Machine-learning estimates, not calculations

ML-estimated HSE06 hybrid DFT predicts that Re hopping between interstitial positions in bulk 2H-WSe₂ (space group P6₃/mmc) (1+ charge state) has a migration barrier of 1.48 eV.
estimated r2SCAN meta-GGA gives vanadium hopping between interstitial positions in zinc-blende InP (space group F-43m) (3+ charge state) a migration barrier of 1.41 eV.
ML-predicted HSE06 hybrid DFT predicts that Si on Y's site next to Te on O's site in cubic Y2O3 (space group Ia-3) has an association energy for neutral pair from neutral constituents (isolated defects minus complex) of 1.67 eV.
ML-HSE06 hybrid DFT gives a complex of a Ti substitutional and a N substitutional in diamond-cubic Ge (space group Fd-3m) (remark: shallow levels aren't counted) an ε(1+/0) − E_v of 0.21 eV.
surrogate HSE06 hybrid DFT predicts that a complex of a Li atom occupying a B lattice site and a Ga atom occupying a B lattice site in zinc-blende BAs has an association energy for Ga_B (q = 0) + Li_B (q = -2) ⇌ (Ga_B–Li_B) (q = -2) (isolated defects minus complex) of -0.07 eV.
surrogate r2SCAN meta-GGA gives Ca migration by the vacancy mechanism in GeO2 (space group P42/mnm) (rutile, on Ge's site, paired with a vacancy of Ge, charge -6) a migration barrier of 2.51 eV.
estimated HSE06 hybrid DFT gives a complex of a Be interstitial and a W atom occupying a Ga lattice site in wurtzite GaN an association energy for W_Ga (q = 0) + Beᵢ (q = +2) + 2 e⁻ ⇌ (W_Ga–Beᵢ) (q = 0) (isolated defects minus complex) of 1.16 eV.
ML-HSE06 hybrid DFT gives a complex of a Fe interstitial and a Cu interstitial in monoclinic ZrO₂ (space group P2₁/c) (remark: shallow levels aren't counted) an ε(2+/1+) − E_v of 3.39 eV.
estimated HSE06 hybrid DFT predicts that a complex of a Co interstitial and an Ag atom occupying a Ga lattice site in β-Ga₂O₃ (space group C2/m) has an association energy for Fermi level in the middle of the gap (isolated defects minus complex) of 2.18 eV.
estimated r2SCAN meta-GGA predicts that vacancy-assisted diffusion of substitutional Si on Zn sites in zinc-blende ZnS (space group F-43m) (neutral charge state) has a migration barrier of 2.09 eV.
ML-HSE06 hybrid DFT predicts that a complex of the N self-interstitial and a Mg atom occupying an Al lattice site in wurtzite AlN has an association energy for Mg_Al (q = -1) + Nᵢ (q = +1) ⇌ (Mg_Al–Nᵢ) (q = 0) (isolated defects minus complex) of 1.02 eV.
ML-r2SCAN meta-GGA gives S hopping between interstitial positions in bixbyite Sc₂O₃ (space group Ia-3) (2- charge state) a migration barrier of 1.9 eV.